{"compound": "orthorhombic Si5Ni3B3Pd2O2", "space_group": "Fmmm, No. 69", "method": "ML-DFT (r2SCAN)", "d ln M/d ln V": 3.12}